Surrogate-model predictions for possibly hypothetical materials:

At the ML-r2SCAN level, ScPd8Sb2 [Immm] shows a formation energy from the elements of -0.56 eV/atom.
At the ML model of the study of a defect (r2SCAN, against HSE06's band edges) level, Au_i in velikite (Cu2HgSnS4) (remark: further charges may be stable) shows a defect formation energy E_f (E_F at midgap, most favorable chemical potentials) of 1.41 eV.
At the ML-r2SCAN level, amorphous Y39Mo36Zr25 oxide (remark: a learned potential made the glass) shows a dielectric constant κ (static) of 18.2.
At the ML-r2SCAN level, Ta2Se on AlP(110) shows an interfacial energy of 0.56 J/m².
According to ML-r2SCAN, the (101) facet of BaSrInF7 [P21/m] has a valence band maximum below the vacuum level of 8.17 eV.
According to ML-HSE06, Li on Zn's site in Cu2ZnSiS4 [I-42m] (remark: further charges may be stable) has an acceptor ionization energy (-1/0) of 0.13 eV.
At the ML-r2SCAN level, the (11-20) facet of ScGaO3 [P63cm] shows an adsorption energy E_ads of H at the r2SCAN level of 0.70 eV.
According to ML-r2SCAN, CaAg2Ga2 [I4/mmm] has a formation energy from the elements of -0.30 eV/atom.